ML estimates for real and hypothetical materials.

[ML-r²SCAN+rVV10 with HSE06 band edges] Au (001) bonded to bixbyite-type Y2O3 (110): electron barrier = 3.2 eV
[ML-r²SCAN+rVV10 with HSE06 band edges] Pt(111) on Sr2TiO4(001) (K2NiF4 structure): electron barrier = 1.4 eV
[ML-r²SCAN+rVV10 with HSE06 band edges] Rh(001) on SrSnO3(001) (orthorhombic perovskite structure): electron barrier = 0.6 eV
[ML-r²SCAN+rVV10 with HSE06 band edges] Pb (001) bonded to lithium niobate-type LiTaO3 (11−20): electron barrier = 0.9 eV
[ML-r²SCAN+rVV10 with HSE06 band edges] In (101) bonded to β-NaFeO2-type MgSiN2 (010): electron barrier = 2.8 eV
[ML-r²SCAN+rVV10 with HSE06 band edges] La(111) on Bi2O3(−101) (bismite structure): electron barrier = 0.9 eV
[ML-r²SCAN+rVV10 with HSE06 band edges] Sb (0001) bonded to zircon-type ZrSiO4 (100): electron barrier = 2.0 eV
[ML-r²SCAN+rVV10 with HSE06 band edges] CuAu (101) bonded to BaO-terminated cubic perovskite-type BaTiO3 (001): electron barrier = 2.4 eV
[ML-r²SCAN+rVV10 with HSE06 band edges] Ta(110) on KCl(110) (rock salt structure): electron barrier = 1.7 eV
[ML-r²SCAN+rVV10 with HSE06 band edges] Zn (0001) bonded to lithiophosphate-type Li3PO4 (010): electron barrier = 4.3 eV
[ML-r²SCAN+rVV10 with HSE06 band edges] Cu3Au (111) bonded to β-NaFeO2-type MgSiN2 (100): electron barrier = 3.4 eV
[ML-r²SCAN+rVV10 with HSE06 band edges] Ru (0001) bonded to molybdite-type MoO3 (100): electron barrier = 0.4 eV
[ML-r²SCAN+rVV10 with HSE06 band edges] Cr (110) bonded to Hf-terminated orthorhombic perovskite-type SrHfO3 (010): electron barrier = 1.9 eV
[ML-r²SCAN+rVV10 with HSE06 band edges] Ni (001) bonded to zinc blende-type BP (110): electron barrier = 1.4 eV
[ML-r²SCAN+rVV10 with HSE06 band edges] Tl (0001) bonded to β-YF3-type YF3 (001): electron barrier = 3.8 eV
[ML-r²SCAN+rVV10 with HSE06 band edges] Mg (0001) bonded to K2NiF4-type Sr2TiO4 (001): electron barrier = 0.0 eV